Al4Ga3ZnLa2 [P-4m2]
functional: ML-DFT (r2SCAN)
interband ε2 (5 eV): 7.0

Al2BaSi2 [P6_3/mmc]
functional: ML-DFT (r2SCAN)
interband ε2 (5 eV): 9

Ca3ZnGa12 [P4/mmm]
functional: ML-DFT (r2SCAN)
interband ε2 (5 eV): 3.7

Co2GaGe [Pmn21]
functional: ML-DFT (r2SCAN)
interband ε2 (5 eV): 15

Mg2RhSn2 [C2/m]
functional: ML-DFT (r2SCAN)
interband ε2 (5 eV): 6.6

Co3Ca6B3SbN7 [Pm-3m]
functional: ML-DFT (r2SCAN)
interband ε2 (5 eV): 4.6

HfY2 [Cmcm]
functional: ML-DFT (r2SCAN)
interband ε2 (5 eV): 4.7

SnLa5Ge4 [I4/m]
functional: ML-r2SCAN+rVV10
interband ε2 (5 eV): 9

Y2HfRh3Pb4 [P-4m2]
functional: ML-DFT (r2SCAN)
interband ε2 (5 eV): 9

La8Ga2In [P-31m]
functional: ML-DFT (r2SCAN)
interband ε2 (5 eV): 5.1

PbTcNa2 [F-43m]
functional: ML-DFT (r2SCAN)
interband ε2 (5 eV): 4.9

Ru3Ni4Al8Y3 [Immm]
functional: ML-DFT (r2SCAN)
interband ε2 (5 eV): 8.1

In10Ru2Hf [Cmcm]
functional: ML-DFT (r2SCAN)
interband ε2 (5 eV): 8.1

Au2Li5 [R-3m]
functional: ML-DFT (r2SCAN)
interband ε2 (5 eV): 3.2

Nb2LaN3 [Immm]
functional: ML-DFT (r2SCAN)
interband ε2 (5 eV): 7.6

Ca4Cr3In3SbC6 [I-4m2]
functional: ML-DFT (r2SCAN)
interband ε2 (5 eV): 7.3

Pt4GaSn [P4/mmm]
functional: ML-DFT (r2SCAN)
interband ε2 (5 eV): 6.9

SrCa5Mg3 [P63/mcm]
functional: ML-DFT (r2SCAN)
interband ε2 (5 eV): 2.6

MgZn4Sr5 [P4/mmm]
functional: ML-DFT (r2SCAN)
interband ε2 (5 eV): 2.9

LaGeGaSn [P-3m1]
functional: ML-DFT (r2SCAN)
interband ε2 (5 eV): 7.9

CoNi4 [I4/m]
functional: ML-DFT (r2SCAN)
interband ε2 (5 eV): 4.4

La6SnS5 [C2/m]
functional: ML-r2SCAN+rVV10
interband ε2 (5 eV): 5.2

CdScLa [Fm-3m]
functional: ML-DFT (r2SCAN)
interband ε2 (5 eV): 4.7

Cu3BaZn3 [P1]
functional: ML-DFT (r2SCAN)
interband ε2 (5 eV): 4.2